Estimates only: a machine-learned model predicted what each named method would give, and no value below is a calculation or measurement. Some random noise has been added.

Using ML-hybrid DFT (HSE06), we find that the interstitial binding energy (relative to the existing neutral cluster and a distant neutral interstitial, positive if bound) for diamond cubic Si (Fd-3m) containing an interstitial sodium atom attached to a vacancy decorated with one Se on adjacent substitutional sites is about 2.6 eV.
Estimated pair binding energy for neutral defects (> 0 is attractive) for gallium replacing germanium next to gallium replacing germanium in zinc-blende Si0.5Ge0.5 (an ordered alloy) (ML-hybrid DFT (HSE06)): 0.8 eV.
Estimated total binding energy for a dopant-vacancy complex of composition TeS2V in diamond-cubic Ge (remark: all defects neutral) (ML-hybrid DFT (HSE06)): about 6.9 eV.
Density functional theory with ML-hybrid DFT (HSE06) puts the stepwise interstitial binding energy for molybdenum at an interstitial site held at the dopant-decorated vacancy Be2V in Si (remark: all defects neutral) at about 2.30 eV.
For the Li–Co complex (Li_i–Co_i) in zinc-blende Si0.5Ge0.5 (F-43m, ordered alloy), we find the ML-hybrid DFT (HSE06) binding energy (neutral defects, isolated defects minus complex) to be 1.0 eV.
The ML-hybrid DFT (HSE06) binding energy of the complex (isolated defects minus complex) for neutral pair from neutral constituents for B_Ge–W_i in zinc-blende Si0.5Ge0.5 (chemically ordered alloy) is 1.1 eV.
Method: ML-hybrid DFT (HSE06); property: complex binding energy (energy cost of separating the pair) for neutral defects; structure: interstitial Au next to interstitial Zn in diamond-cubic Ge (Fd-3m); value: 1.10 eV.
The value we adopt for the ML-hybrid DFT (HSE06) binding energy Eb (neutral pair from neutral constituents, positive = bound) of a pair made of substitutional S and substitutional Bi (S_{Si}–Bi_{Si}) in Si-I is 1.0 eV.
If you need the pair binding energy for neutral pair from neutral constituents (positive means attraction) for Bi on Si's site next to In on Si's site in diamond cubic Si (Fd-3m), ML-hybrid DFT (HSE06) gives about 1.6 eV.
Next is elemental silicon-I containing an interstitial cobalt atom attached to a cluster of four C substituted next to a vacancy, where ML-hybrid DFT (HSE06) puts the trapping energy (energy released when the neutral cluster binds one more neutral interstitial) at 1.6 eV.
Going by ML-hybrid DFT (HSE06), the sequential binding energy (energy with which the preformed neutral cluster holds one further neutral interstitial) for sulfur at an interstitial site held at a cluster of two Mg substituted next to a vacancy in silicon-I should be 4.6 eV.
When the vacancy-centred Se2As2V cluster in germanium is treated with ML-hybrid DFT (HSE06), the total binding energy (energy released on assembling the neutral cluster from isolated neutral defects) is 7.4 eV.
When the Mo-Ru pair (Moᵢ–Ruᵢ) in silicon is treated with ML-hybrid DFT (HSE06), the pairing energy (neutral pair from neutral constituents, > 0 is attractive) is about 0.7 eV.
The short answer is that the ML-hybrid DFT (HSE06) stepwise interstitial binding energy for the iron interstitial trapped by a single Sb2V defect in diamond-cubic Ge (Fd-3m) (remark: all defects neutral) is 2.7 eV.
The complex binding energy (neutral pair from neutral constituents, positive = bound) that ML-hybrid DFT (HSE06) assigns to the complex formed by Co at an interstitial site and H on a lattice site in diamond cubic Si (Fd-3m) is 3.5 eV.
